Machine-learning estimates, not calculations

tetragonal NbP(001) deposited on cubic Rb₂TeCl₆(100) was studied in ML-estimated r2SCAN+rVV10 (remark: this method failed a lab check: work of separation), where its ideal work of separation equals 0.67 J m-2.
tetragonal Sn(100) deposited on cubic YSb(100) was studied in ML-estimated r2SCAN+rVV10, where its ideal work of separation equals 0.84 J m-2.
Within ML-estimated r2SCAN+rVV10, L12 Ni₃Si(110) deposited on tetragonal Nb₅Si₃(100) is found to have an ideal work of separation of 5.1 J m-2.
body-centered cubic K(110) deposited on TiSi₂(010) (Cmcm) was studied in ML-estimated r2SCAN+rVV10, where its ideal work of separation equals 1.11 J m-2.
Within ML-estimated r2SCAN+rVV10, tetragonal TaRu(101) deposited on CsCl-type YAg(111) is found to have an ideal work of separation of 3.03 J m-2.
cubic TiW(111) [bcc (111)] deposited on hexagonal Zr(10-11) was studied in ML-estimated r2SCAN+rVV10, where its ideal work of separation equals 4.24 J m-2.
Within ML-estimated r2SCAN+rVV10, cubic YB₁₂(111) deposited on orthorhombic BaPd(010) is found to have an ideal work of separation of 1.9 J m-2.
Within ML-estimated r2SCAN+rVV10, orthorhombic V₆Si₅(010) deposited on monoclinic NbTe₂(10-1) is found to have an ideal work of separation of 1.36 J m-2.
Within ML-estimated r2SCAN+rVV10, γ-Ni(110) deposited on antifluorite Ir₂P(110) is found to have an ideal work of separation of 3.77 J m-2.
hexagonal Dy(0001) deposited on rhombohedral KHoS₂(0001) was studied in ML-estimated r2SCAN+rVV10 (remark: this method failed a lab check: work of separation), where its ideal work of separation equals 1.02 J m-2.
Within ML-estimated r2SCAN+rVV10, Fd-3m TiW(111) [bcc (111)] on Im-3m W(110) is found to have an ideal work of separation of 4.97 J m-2.
Within ML-estimated r2SCAN+rVV10, cubic TiCoSb(110) deposited on cubic BaS(100) is found to have an ideal work of separation of 0.82 J m-2.
Within ML-estimated r2SCAN+rVV10, rhombohedral InF₃(01-12) deposited on orthorhombic LaRhO₃(001) is found to have an ideal work of separation of 1.78 J m-2.
Within ML-estimated r2SCAN+rVV10, α-Ti₃SiC₂(0001) deposited on hexagonal CdS(10-10) (remark: this method failed a lab check: work of separation) is found to have an ideal work of separation of 2.56 J m-2.
orthorhombic HfTe₅(010) deposited on InSe(0001) (P6₃/mmc) was studied in ML-estimated r2SCAN+rVV10 (remark: this method failed a lab check: work of separation), where its ideal work of separation equals 0.2 J m-2.
Within ML-estimated r2SCAN+rVV10, hexagonal MnAs(10-11) deposited on trigonal CaCd₂As₂(0001) (remark: this method failed a lab check: work of separation) is found to have an ideal work of separation of 1.02 J m-2.